Surrogate-model predictions

With ML-r²SCAN+rVV10, we obtain for P6/mmm LaZn5(0001) on R-3c NdAlO3(0001) (remark: this method failed a lab check: work of separation) a work of separation of 1.28 J/m².

Calculations on Pa-3 PtAs2(110) on P21/m TiS3(001) with ML-r²SCAN+rVV10 yield a work of separation of 0.48 J/m².

With ML-r²SCAN+rVV10, we obtain for C15 LuIr2(111) on an orthorhombic Al4CO4(110) substrate (remark: this method failed a lab check: work of separation) a work of separation of 2.08 J/m².

Calculations on rhombohedral MgB9N(10-11) on a tetragonal MgF2(101) substrate with ML-r²SCAN+rVV10 yield a work of separation of 0.81 J/m².

With ML-r²SCAN+rVV10, we obtain for P4/mmm MnPd(110) on I4/mcm Fe2B(101) a work of separation of 3.3 J/m².

With ML-r²SCAN+rVV10, we obtain for hexagonal Nb3Se4(11-20) on a cubic C(100) substrate (remark: this method failed a lab check: work of separation) a work of separation of 1.43 J/m².

With ML-r²SCAN+rVV10, we obtain for I-42d AgGaTe2(101) on P21/m ZrSe3(001) a work of separation of 0.24 J/m².

Calculations on Pm-3m Ba3SnO(100) on Fd-3m Ca2Ta2O7(100) with ML-r²SCAN+rVV10 (remark: this method failed a lab check: work of separation) yield a work of separation of 1.38 J/m².

Calculations on hexagonal TaSi2(0001) on a bcc Li(100) substrate with ML-r²SCAN+rVV10 yield a work of separation of 2.01 J/m².

With ML-r²SCAN+rVV10, we obtain for Fm-3m Rh2P(110) on R-3m Bi3Se4(0001) a work of separation of 1.3 J/m².

Calculations on orthorhombic Si2N2O(010) on an orthorhombic MgB4(100) substrate with ML-r²SCAN+rVV10 yield a work of separation of 1.59 J/m².

With ML-r²SCAN+rVV10, we obtain for cubic LaRu2(110) on a cubic HoTl(110) substrate a work of separation of 3.1 J/m².